Compound	Space group	Functional	Reflectance (λ = 550 nm) [%]
monoclinic Sc2Au8Ca	C2/m	ML-r²SCAN	55.1